Estimates, from a fitted model

# ML-estimated Debye temperature [kelvins]; ML-estimated thermal conductivity [W m⁻¹ K⁻¹]; ML-estimated bulk modulus K [GPa]; ML-estimated melting temperature [K]; ML-estimated energy of formation [eV/at.]
Sc2HgS4 260, 2.1, 80, 1628, -1.62
TiCuSe2 240, 1.5, 59, 1247, -0.89
Mo5AsB2 (I4/mcm, No. 140) 470, 22, 270, 2296, -0.34
Co2EuC2 360, 11, 110, 1548, -0.24
Nb0.9Cr0.1Ge2 (P6/mmm, No. 191) 460, 11, 150, 1646, -0.34
Ta2Au (P42/mnm, No. 136) 270, 16, 220, 2290, -0.10
ordered Ga4Sb0.2P0.8 (I4/m, No. 87) 280, 10, 59, 604, -0.14
SmBCo4 (P6/mmm, No. 191) 400, 18, 160, 1629, -0.29
PdSn3Co 250, 18, 110, 1031, -0.30
La2YRh2 170, 7.5, 69, 1249, -0.68
DyGa2Pt5 250, 20, 180, 1709, -0.84
LaFeAsO0.86F0.14 310, 2.9, 90, 1759, -2.01
Pnma TaCoGe 410, 5.8, 220, 1897, -0.45
Li0.12Cd0.88Cu3V4O12 600, 3.1, 230, 1481, -1.89
Mg1.96Cu0.04P0.72Ir5B2 340, 32, 250, 1904, -0.52
copper strontium tin selenide 220, 0.9, 43, 1094, -0.82
HoNbTiVZr 220, 12, 90, 1468, -0.05
CaCu1.78Cd0.08P2 340, 23, 80, 1431, -0.67
ScCrSi3 (P63/mmc, No. 194) 540, 7.4, 120, 1558, -0.50
CsO2Sc 310, 2.4, 68, 1840, -2.98
Nd2RhV8 270, 5.0, 110, 1434, -0.07
CaC1.92Ti0.08 360, 6.1, 63, 1515, -0.17
LaIn 180, 13, 49, 1456, -0.59
GdTi6Al6 480, 17, 100, 1775, -0.42
Zr3Mn2Sn6 280, 5.7, 100, 1417, -0.46
TiSb5S3 230, 1.1, 43, 971, -0.49
Ba3Pt3Bi4 (I-43d, No. 220) 150, 1.0, 64, 1391, -0.83
Ga3Se4 240, 2.0, 44, 1231, -0.86
BaGdCuCd3 180, 12, 44, 990, -0.31
CuCo2(PO4)2 430, 3.2, 80, 1345, -1.96
Si0.3Ge0.7PbO3 280, 1.5, 58, 1168, -1.85
Ba3InCo6Ga4Sb11 250, 2.7, 63, 1185, -0.43